Predictions of a model fitted to DFT for materials that may not exist.

* RbSr2AsI2 (P-3m1), (01-17) surface: ML-r2SCAN meta-GGA VBM depth below vacuum 3.54 eV
* CaMgC2O6(10-14) covered by Mo3Te4(11-20): ML-r2SCAN+rVV10 with HSE06 band edges (remark: this method failed a lab check) Schottky barrier Φ_n 3.91 eV
* interface of Cd0.4375Zn0.5625Se with Ga0.5625In0.4375P, coherently strained to (110)-oriented Ge: ML-HSE06+SOC (remark: this method failed a lab check) conduction-band edge of In0.4375Ga0.5625P above that of Zn0.5625Cd0.4375Se 0.40 eV
* MoIr2(100) slab (Pmmn, #59): ML-r2SCAN meta-GGA surface energy per unit area 2.81 J/m²
* Gd28W2O47 (P1, #1): ML-r2SCAN+U ΔH_f -3.64 eV per atom
* ordered CaMg0.5Zn1.5(11-20) slab (R-3m, #166): ML-r2SCAN meta-GGA surface energy per unit area 0.87 J/m²
* La2O2Te(103)/cubic GeTe(110) interface: ML-r2SCAN+rVV10 with HSE06 band edges valence-band edge of La2O2Te above that of GeTe -0.79 eV
* interface between CoAl(110) and ZrO2(111) (baddeleyite structure): ML-r2SCAN+rVV10 with HSE06 band edges Schottky barrier Φ_n 1.34 eV
* In0.5Ga0.5P/AlP on GaAs0.61P0.39(001): ML-HSE06+SOC (remark: this method failed a lab check) valence-band edge of In0.5Ga0.5P above that of AlP 0.57 eV
* CoIrSb6 (Pn-3, #201): ML-r2SCAN meta-GGA (remark: without LO-TO splitting) highest optical phonon frequency at Γ 237 cm-1
* Cs2PaNpSe4 (P2/m, #10): ML-r2SCAN+rVV10 predicted bandgap energy 0.00 eV
* lanthanum oxycyanamide (La2O2(CN2)) (P-3m1, #164), La vacancy migration, ion charge: 3, path: the easiest: ML-HSE06 on a learned potential's paths E_m 2.30 eV
* interface of Al0.1875In0.8125P with Al0.125Ga0.875As0.9375Sb0.0625, coherently strained to (110)-oriented In0.625Al0.375As: ML-HSE06+SOC (remark: this method failed a lab check) valence-band edge of In0.8125Al0.1875P above that of Al0.125Ga0.875As0.9375Sb0.0625 -0.61 eV
* Gd (P63/mmc), dilute Sr solute: ML-r2SCAN meta-GGA solution enthalpy referenced to the pure solute element 0.69 eV
* C7H6CdN4S2 (P21/c), (001) surface, from the bulk band edges: ML-r2SCAN+rVV10 VBM depth below vacuum 6.33 eV
* Ta5Ru6Pd (Immm): ML-r2SCAN meta-GGA ω_p 2.76 eV
* HfTe2/1L α-In2Se3 (tetrahedral In down) junction: ML-r2SCAN+rVV10 with HSE06 band edges (remark: this method failed a lab check) Schottky barrier Φ_n 0.91 eV
* K6PbSe4(10-10) slab (P63mc, #186): ML-r2SCAN meta-GGA surface energy per unit area 0.23 J/m²
* SrCa(CO3)2 (Pmc21, #26), F on the O site (F_O): ML-HSE06 hybrid DFT (remark: further charges may be stable) transition level ε(+1/0) measured from the VBM 3.77 eV
* SrZr5InGa3Co (I4mm, #107): ML-r2SCAN meta-GGA ΔH_f -0.43 eV per atom
* NaInS2(10-14) covered by Mn3Ga(001): ML-r2SCAN+rVV10 with HSE06 band edges (remark: this method failed a lab check) Schottky barrier Φ_n 0.21 eV
* amorphous SiO2/HfO2 stack with an oxide layer whose cations are 75% sodium and 25% gallium: ML-r2SCAN meta-GGA (remark: a learned potential made the glass; this method failed a lab check; the HfO2 is largely crystalline) gate threshold voltage shift -1.212 V
* Rh2SrO4 (Imma, #74): ML-r2SCAN meta-GGA ΔH_f -1.50 eV per atom
* P63/mmc Ta4AlC3(0001) on R-3m NaInSe2(10-14): ML-r2SCAN+rVV10 (remark: this method failed a lab check) work of interfacial separation 2.29 J/m²